Calculated results with some random noise added

Calculations on Cr(Ti) diffusing via V(Ti) in hcp Ti with approximate r2SCAN yield a long-range migration barrier (within the (0 0 1) plane) of 0.46 eV.
With approximate HSE06, we obtain for P migration by the interstitial mechanism in ZnSe (F-43m) (zinc-blende, charge +1) a migration barrier (in all three dimensions) of 1 eV.